crystal & space group & method & result \\
\hline
monoclinic Rb6I5Br & C2/m & ML-r2SCAN+rVV10 & cohesive energy of the solid 2.90 eV atom⁻¹ \\
monoclinic Ba3NaRh2O8 & P2_1 & ML-GW (G₀W₀@r2SCAN) & predicted band gap including spin-orbit coupling 1.05 eV \\
orthorhombic CsAuNpO3 & Cmcm & ML-r2SCAN+rVV10 & minimum lattice thermal conductivity 0.484 W m-1 K-1 \\
orthorhombic Ag3ReF7 & Cmc2_1 & ML-r2SCAN shifted to the HSE06 gap & refractive index along the c axis at 589 nm 1.77 \\